Estimated by a model fitted to DFT

Si2N2O in No. 36, Ti(Si)-C(i) | ML-HSE06 | binding energy (positive if they attract) (between neutral defects): 0.76 eV
diamond cubic Si, S(Si)-Ni(i) | ML-estimated HSE06 | binding energy (positive if they attract) (Fermi level at the valence band's top): 0.05 eV
4H-SiC in No. 186, Cl(C)-Mg(C) | ML-estimated HSE06 | binding energy (positive if they attract) (between neutral defects): 3.57 eV
zincblende GaSb, W(i) diffusion, q = 0 | surrogate HSE06 | migration barrier: 1.18 eV
ordered zincblende In0.5Ga0.5As, Mo(i) diffusion, q = +3 | ML-predicted r2SCAN | migration barrier: 1.24 eV
orthorhombic NiSi, S–vacancy pair moving on the Si sublattice | ML-estimated r2SCAN | migration barrier: 1.47 eV
zincblende GaP, Ge(i) diffusion, q = +2 | ML-HSE06 | migration barrier: 1.43 eV
cubic BAs in F-43m, interstitial Li next to interstitial Li | ML-estimated HSE06 | binding energy (positive if they attract) (between neutral defects): 0.12 eV
diamond-cubic Ge, Mn(i) diffusion, q = +2 | ML-predicted r2SCAN | migration barrier: 0.48 eV
m-ZrO2, Ta(Zr)-Ta(Zr) | ML-predicted HSE06 (remark: shallow levels aren't counted) | transition level below conduction band (0/-1): 0.02 eV
low quartz (SiO2), Re(Si)-Zr(Si) | ML-predicted HSE06 (remark: shallow levels aren't counted) | transition level below conduction band (+1/0): 3.56 eV
YOF in R-3m, Ru migration by the interstitial mechanism, rhombohedral, charge +2 | estimated HSE06 | migration barrier: 2.43 eV
monoclinic HfO2, As(Hf)-Re(Hf) | ML-HSE06 | binding energy (positive if they attract) (between neutral defects): 1.14 eV
zircon-type HfSiO4, F(O)-P(Si) | ML-HSE06 | binding energy (positive if they attract) (between neutral defects): 3.75 eV
alpha-SnO in No. 129, Lu(Sn)-V(O) | ML-predicted HSE06 (remark: shallow levels aren't counted) | transition level below conduction band (+1/-1): 0.06 eV
WS2 in P63/mmc, La migration by the interstitial mechanism, bulk 2H, charge +3 | surrogate r2SCAN | migration barrier: 1.52 eV
α-Al2O3, Ge(Al)-F(i) | surrogate HSE06 | binding energy (positive if they attract) (between neutral defects): 4.66 eV
zircon-type ZrSiO4, P(O)-Fe(i) | ML-estimated HSE06 | binding energy (positive if they attract) (P_O(-1) + Fe_i(0) → P_O–Fe_i(-1)): 0.57 eV
ordered Hf0.5Zr0.5O2 in No. 7, Li(Hf)-V(Hf), ordered alloy structure | estimated HSE06 | binding energy (positive if they attract) (Li_Hf(-1) + v_Hf(-1) → Li_Hf–v_Hf(-2)): 1.41 eV
β-Si3N4, C–vacancy pair moving on the N sublattice, q = 0 | ML-estimated HSE06 | migration barrier: 5.15 eV
ZnSe in F-43m, La migration by the interstitial mechanism, zinc-blende, charge +3 | ML-predicted HSE06 | migration barrier: 1.47 eV
ZnTe in F-43m, Te on Zn's site next to interstitial Na | surrogate HSE06 | binding energy (positive if they attract) (between neutral defects): 1.31 eV
bixbyite Y2O3, W(Y)-N(i) | ML-predicted HSE06 (remark: shallow levels aren't counted) | transition level below conduction band (0/-1): 1.86 eV
InGaZnO4 in P2/m, Ca on Ga's site next to In on O's site, an ordered alloy | estimated HSE06 | binding energy (positive if they attract) (Ca_Ga(-1) + In_O(+3) → Ca_Ga–In_O(+2)): 1.91 eV
rutile SnO2 in P42/mnm, Ga on Sn's site next to Zr on Sn's site | ML-HSE06 | binding energy (positive if they attract) (Ga_Sn(+1) + Zr_Sn(0) → Ga_Sn–Zr_Sn(+1)): 0.29 eV
rocksalt MgO, C(Mg)-Ni(i) | ML-predicted HSE06 | binding energy (positive if they attract) (C_Mg(+2) + Ni_i(0) → C_Mg–Ni_i(+2)): 2.17 eV
zincblende GaAs, Cu(Ga)-Fe(Ga) | ML-predicted HSE06 | binding energy (positive if they attract) (Cu_Ga(-2) + Fe_Ga(0) → Cu_Ga–Fe_Ga(-2)): 0 eV
wurtzite AlN, Fe(Al)-V(N) | ML-predicted HSE06 (remark: shallow levels aren't counted) | transition level above valence band (+2/+1): 1.16 eV
zincblende BN, Cd–vacancy pair moving on the B sublattice, q = -4 | ML-estimated r2SCAN | migration barrier: 3.37 eV
wurtzite GaN in No. 186, C(N)-Ca(Ga) | ML-HSE06 (remark: shallow levels aren't counted) | transition level below conduction band (+4/+2): 2.58 eV
β-Ga2O3 in No. 12, Mo(Ga)-Ti(Ga) | surrogate HSE06 (remark: shallow levels aren't counted) | transition level above valence band (+3/+2): 1.69 eV
rutile GeO2, Li(Ge)-Mg(Ge) | ML-HSE06 | binding energy (positive if they attract) (Li_Ge(+1) + Mg_Ge(0) → Li_Ge–Mg_Ge(+1)): 1.79 eV